Calculated results with some random noise added

When the first-neighbour pair formed by a single Mg atom replacing Hf and substitutional N on the O site in monoclinic HfO2 is calculated with approximate HSE06 (remark: the host may rearrange around Mg_Hf–N_O(+5); Mg_Hf–N_O(+5) may not be converged; Mg_Hf–N_O(+3) has rearranged away from the named sites), the +5/+3 transition level relative to the CBM (downward) is 5.56 eV.
When the F_O-N_O complex in InGaZnO4 [P2/m] (an ordered alloy) is calculated with approximate HSE06, the binding energy with the Fermi level at mid-gap is 0.18 eV.
We ran approximate r2SCAN on Te on the Si site paired with a Si vacancy in the 0 charge state in SiC (3C) (remark: r2SCAN's barrier changed by +0.47 eV from the smaller supercell to the larger, so it may not be converged in the cell's size; The program warned of excitonic_instability at the lowest form or on the highest hop, so an electronic state may not be the lowest; At the highest saddle the closed shell isn't the lowest electronic state) and found that its kinetic barrier to long-range diffusion (in all three dimensions) is 5.2 eV.
We ran approximate HSE06 on a single F atom replacing O in the first coordination shell of one F atom in place of a host O atom in wurtzite BeO and found that its fixed-charge binding energy for F_O(-1) + F_O(+1) → F_O–F_O(0) is 1.45 eV.
We ran approximate r2SCAN on interstitial He atoms in C54 TiSi2 and found that its migration energy (in all three dimensions) is 0.53 eV.
When Si on Al's site next to a vacancy of Al in θ-Al2O3 is calculated with approximate HSE06 (remark: the host may rearrange around Si_Al–v_Al(0)), the binding energy (positive if they attract) (Si_Al(+1) + v_Al(-1) → Si_Al–v_Al(0)) is 0.36 eV.
We ran approximate HSE06 on the N-on-O substitution and the Ga_Ge substitutional defect on neighbouring sites in tetragonal GeO2 (remark: Ga_Ge–N_O(+4) may not be converged; Ga_Ge–N_O(+3) has rearranged away from the named sites) and found that its +4/+3 ionization level above the VBM is 1.19 eV.
We ran approximate HSE06 on a nearest-neighbor pair of a vacancy on the Sn site and N on the O site in α-SnO [P4/nmm] and found that its binding energy of the -1 complex is -0.48 eV.
When a vacancy of F next to interstitial H in fluorite CaF2 is calculated with approximate HSE06 (remark: the atom fills the vacancy), the complex binding energy, v_F(+1) + H_i(-1) → v_F–H_i(0) is 2.27 eV.
When interstitially diffusing Ca carrying total charge +2 in anatase TiO2 is calculated with approximate r2SCAN, the diffusion barrier (in all three dimensions) is 0.93 eV.
When substitutional In on the Si site adjacent to Se occupying one Si site in diamond cubic Si is calculated with approximate HSE06 (remark: at or just beyond a band edge in HSE06), the 0/-1 thermodynamic level (from VBM) is 0.89 eV.
When the Cl_O-V_Zr complex in baddeleyite (ZrO2) is calculated with approximate HSE06 (remark: Cl_O–v_Zr can rearrange into a lower defect; the host may rearrange around v_Zr(-2); v_Zr can rearrange into a lower defect), the binding energy (positive if they attract) (Cl_O(+1) + v_Zr(-2) → Cl_O–v_Zr(-1)) is 3.13 eV.